Estimated by a model fitted to DFT

[estimated HSE06] 3C-silicon carbide, pair made of a missing C atom and a Cl atom occupying a C lattice site (remark: shallow levels aren't counted): (5+/4+) defect level above the top of the valence band = 0.19 eV
[surrogate HSE06] monoclinic hafnia [P2_1/c, monoclinic], pair made of an interstitial N atom and an interstitial F atom (remark: shallow levels aren't counted): (2+/1+) defect level above the top of the valence band = 1.44 eV